Crystal, Functional, Remark, Static dielectric constant
amorphous B77Mo23 oxide, ML-r²SCAN, a learned potential made the glass, 5.5
79Nb2O5–21Ta2O5 glass (mol%), ML-r²SCAN, a learned potential made the glass, 23
63.2SnO2–31.6ZrO2–5.3Y2O3 glass (mol%), ML-r²SCAN, a learned potential made the glass, 17
52.7B2O3–38.2CaO–4.6ZrO2–4.6GeO2 glass (mol%), ML-r²SCAN, a learned potential made the glass, 6.9